Surrogate-model predictions

We ran ML-predicted r²SCAN+rVV10 on the Pd (100)/Ti (101̄0) interface and found that its interface separation energy is 5.5 J m-2.